Estimates, from a fitted model

# ML-estimated shear modulus G [GPa]; ML-estimated highest optical phonon frequency [cm^-1]; ML-estimated Debye temperature [K]; ML-estimated enthalpy of formation [eV atom⁻¹]
InB₂ 72 918 437 0.18
P₂RuO₇ 36 1205 419 -2.01
Ti₀.₉₂V₀.₀₈B₁.₉₇ 250 891 1176 -1.06
AlZnSnSbP2 36 405 326 -0.32
Ca₀.₉₇Mn₀.₀₃H₂O₂ 21 3837 407 -2.03
Ti0.9Nb0.1 38 265 315 -0.02
Ca(HS)2 12 2894 283 -1.09
Ga2(FeSi)3 100 488 555 -0.31
WCuF₆ 14 632 221 -2.33
Ca₁.₁₈In₀.₀₁F₁.₈₂ 31 368 427 -3.90
Fe₀.₆₃Ni₀.₃₂Co₀.₀₄₂₅Os₀.₀₀₇₅ 62 306 398 -0.03
Sc4Fe2Si7Mn3O26 71 1029 618 -3.02
In₂SrDy₂O₇ 69 675 423 -2.96
TaCr2PO8 90 1086 555 -2.62
Mg₂Zr 36 279 351 -0.08
EuB₂ 80 683 434 -0.45
Mg0.96Mn0.04O2H2 37 3979 570 -1.89
CoDyGe (P6̄2m) 62 252 338 -0.70
CdZrNi₂Sb₂ 45 235 284 -0.55
P₂RhB₂ (Cmmm) 110 791 584 -0.47
Ga₈Al₃As₁₁ 45 364 349 -0.47
MoNb₂ 60 262 337 -0.09
Ti₀.₂₈Hf₀.₇₂B₁.₉₇ 250 856 788 -1.10
Ga₀.₂₄Cu₂Ge₀.₇₆Se₃ 24 287 249 -0.33